Estimated by a model fitted to DFT

## film of I4₁/amd Sn (110) on I4/mcm TiSb₂ (101)
ML-predicted r2SCAN+rVV10 results
work of separation: 1.28 J/m2

## Pm-3m TmMg(100) on P-3m1 MgCl2(0001)
ML-predicted r2SCAN+rVV10 results
remark: this method failed a lab check: work of separation
work of separation: 0.35 J/m2

## film of Pnma ZrGe (001) on Pnma PtSi (011)
ML-predicted r2SCAN+rVV10 results
work of separation: 2.1 J/m2

## film of F4̄3m BAs (111)B on P3̄m1 AgScSe₂ (0001)
ML-predicted r2SCAN+rVV10 results
work of separation: 1.01 J/m2

## film of I4₁/amd Sn (110) on Fm3̄m SrTe (100)
ML-predicted r2SCAN+rVV10 results
remark: this method failed a lab check: work of separation
work of separation: 0.46 J/m2

## film of P4₂/nmc Nb₄O₅ (201) on P6₃/mmc Al₅C₃N (0001)
ML-predicted r2SCAN+rVV10 results
remark: this method failed a lab check: work of separation
work of separation: 2.42 J/m2

## film of I4/mmm Gd₂BiO₂ (001) on P4/mmm FePt (001)
ML-predicted r2SCAN+rVV10 results
work of separation: 3.49 J/m2

## Pmmn Ag3Sn(001) on P63mc GaN(10-10)
ML-predicted r2SCAN+rVV10 results
remark: this method failed a lab check: work of separation
work of separation: 1.26 J/m2

## film of I4/mmm MoSi₂ (001) on Cmce Ga (001)
ML-predicted r2SCAN+rVV10 results
work of separation: 1.79 J/m2

## film of Pm3̄n V₃Ge (100) on Fm3̄m Rb₂S (111)
ML-predicted r2SCAN+rVV10 results
remark: this method failed a lab check: work of separation
work of separation: 0.88 J/m2

## film of Fm3̄m Cu (110) on R3̄m RbLaSe₂ (0001)
ML-predicted r2SCAN+rVV10 results
remark: this method failed a lab check: work of separation
work of separation: 0.33 J/m2

## film of Fm3̄m ScS (100) on I4/mmm MoSi₂ (001)
ML-predicted r2SCAN+rVV10 results
work of separation: 1.96 J/m2

## film of R3̄m PdCoO₂ (0001) on I4₁/amd LuPO₄ (110)
ML-predicted r2SCAN+rVV10 results
remark: this method failed a lab check: work of separation
work of separation: 1.66 J/m2

## film of I4/m Ti₄O₅ (101) on Pm3̄m LiTl (110)
ML-predicted r2SCAN+rVV10 results
work of separation: 1.91 J/m2

## film of Im3̄m Mo (110) on R3̄m SmSI (0001)
ML-predicted r2SCAN+rVV10 results
remark: this method failed a lab check: work of separation
work of separation: 0.79 J/m2

## film of Fddd TiSi₂ (111) on Fm3̄m Rh (110)
ML-predicted r2SCAN+rVV10 results
work of separation: 5.23 J/m2

## film of I4₁/amd Sn (100) on Pm3̄m PrMg (110)
ML-predicted r2SCAN+rVV10 results
work of separation: 1.86 J/m2

## film of Fm3̄m CdF₂ (111) on Cmcm AgCuS (001)
ML-predicted r2SCAN+rVV10 results
work of separation: 0.84 J/m2

## P6/mmm YCo5(0001) on Im-3m Na(100)
ML-predicted r2SCAN+rVV10 results
work of separation: 1.58 J/m2

## K (110)/FeSi-structured CoSi (110) interface
ML-predicted r2SCAN+rVV10 results
remark: this method has passed no lab check, and failed one on pairs that react
work of separation: 1.3 J/m2

## film of P4/mmm TiAl (101) on Pnna BiNbO₄ (100)
ML-predicted r2SCAN+rVV10 results
remark: this method failed a lab check: work of separation
work of separation: 2.63 J/m2

## Fm-3m Pt(110) on Ibam SiSe2(100)
ML-predicted r2SCAN+rVV10 results
remark: this method failed a lab check: work of separation
work of separation: 1.43 J/m2

## Pt (111)/litharge-structured SnO (001) interface
ML-predicted r2SCAN+rVV10 results
remark: this method failed a lab check: a work of adhesion's change between two substrates
work of separation: 2.3 J/m2

## Fm-3m Au(110) on C2/c ZnSiO3(010)
ML-predicted r2SCAN+rVV10 results
remark: this method failed a lab check: work of separation
work of separation: 0.77 J/m2